Task: estimate the ML-HSE06 + SOC result for the GaAs–GaAs1−xSbx (x = 0.5) heterointerface, pseudomorphic on Al0.375Ga0.625As(001) (remark: this method failed a lab check).
Answer: conduction band offset (GaAs0.5Sb0.5 relative to GaAs) 0.20 eV

Task: estimate the ML-r²SCAN+U result for Cs2KVF6 (space group R-3m, rhombohedral) (remark: without LO-TO splitting).
Answer: maximum zone-center phonon frequency (no LO-TO splitting) 527 cm-1

Q: What does ML-r²SCAN give for Sr3GeP2Pd2Pt3Au (space group F-43m, cubic)?
A: The compression modulus is 101 GPa.

Q: What does ML-r²SCAN give for a BaMnFeP2(1 0 0) slab (space group I-4m2, tetragonal)?
A: The workfunction is 3.24 eV.